Estimated by a model fitted to DFT

formula; functional; remark; work of separation [J/m²]
Pmmn Ag3Sn(001) on I4/mcm Mo5Ge3(110); estimated r²SCAN+rVV10; -; 2.4
CsF(100)/YCuO2(11-20) stack; estimated r²SCAN+rVV10; -; 0.9
MoSi2(101)/tetragonal YSi2(001) stack; estimated r²SCAN+rVV10; -; 2.5
Pd16S7(110)/Ti2GaN(0001) stack; estimated r²SCAN+rVV10; -; 4.7
1T'-MoTe2(001)/BaAu2O4(112) stack; estimated r²SCAN+rVV10; this method failed a lab check: work of separation; 1.1
K(110) on TiO2(110) (rutile structure); estimated r²SCAN+rVV10; this method failed a lab check: a work of adhesion's change between two substrates; 1.3
YCu5(11-21)/CaCd2Sb2(01-11) stack; estimated r²SCAN+rVV10; this method failed a lab check: work of separation; 1.6
NbTe4(110)/YbSi2(10-11) stack; estimated r²SCAN+rVV10; -; 0.7
Pm-3m PdCu3(100) on Pm-3m CsAu(100); estimated r²SCAN+rVV10; this method failed a lab check: work of separation; 1.5
MoP(10-11)/NbAs(001) stack; estimated r²SCAN+rVV10; -; 4.3
Fm-3m Ag(100) on Fm-3m LaH2(111); estimated r²SCAN+rVV10; -; 1.5
MoC(10-10)/PdSi(111) stack; estimated r²SCAN+rVV10; -; 3.2